Calculated results with some random noise added

Calculations on a hafnium-for-indium substitution next to a fluorine interstitial (Hf_In–F_i) in Ga1 In1 O4 Zn1 in P2/m (long-range-ordered alloy) with approximate HSE06 (remark: the host may rearrange around Hf_In–F_i(+1); Hf_In–F_i can rearrange into a lower defect) yield a transition level ε(+1/0) measured from the VBM of 0.68 eV.

Calculations on a carbon-for-aluminum substitution next to interstitial oxygen (C_Al–O_i) in alpha-Al2O3 with approximate HSE06 (remark: some electrons of C_Al–O_i(-5) may be the host's own; C_Al–O_i(-5) may not be converged; C_Al–O_i(-7) is lower with its parts further apart; the host may rearrange around C_Al–O_i(-7); some electrons of C_Al–O_i(-7) may be the host's own; C_Al–O_i(-7) may not be converged) yield a transition level ε(-5/-7) measured from the VBM of 7.52 eV.